According to ML-r2SCAN, Si3Zn4 (space group R-3m) has a ρλ product along the best axis of 12.6 ×10⁻¹⁶ Ω m².
At the ML-r2SCAN level, Ca2NiPt (space group Amm2) shows a ρλ product along the best axis of 19.9 ×10⁻¹⁶ Ω m².
According to ML-r2SCAN, Rh7Zr5 (space group Cmmm) has a ρλ product along the best axis of 15.0 ×10⁻¹⁶ Ω m².
At the ML-r2SCAN+rVV10 level, PtLa4Mg5 (space group C2/m) shows a ρλ product along the best axis of 20.5 ×10⁻¹⁶ Ω m².
According to ML-r2SCAN, BaRh2Ga2B (space group P4/mmm) has a ρλ product along the best axis of 17.7 ×10⁻¹⁶ Ω m².
At the ML-r2SCAN level, Hf3BSe3 (space group P21/m) shows a ρλ product along the best axis of 17.0 ×10⁻¹⁶ Ω m².
At the ML-r2SCAN level, Cr3SiB4 (space group Pmmm) shows a ρλ product along the best axis of 16.7 ×10⁻¹⁶ Ω m².
According to ML-r2SCAN, SrCd6Ti2 (space group P4/mmm) has a ρλ product along the best axis of 18.1 ×10⁻¹⁶ Ω m².
At the ML-r2SCAN level, dimanganese nitride (space group Cmcm) shows a ρλ product along the best axis of 16.1 ×10⁻¹⁶ Ω m².
According to ML-r2SCAN, Li2Ni3Ir6Rh18C6 (space group R3) has a ρλ product along the best axis of 13.7 ×10⁻¹⁶ Ω m².
At the ML-r2SCAN level, Zr3Ti2As (space group C2/c) shows a ρλ product along the best axis of 24.9 ×10⁻¹⁶ Ω m².
According to ML-r2SCAN, Sc2Cr3Si4 (space group Pnma) has a ρλ product along the best axis of 49.8 ×10⁻¹⁶ Ω m².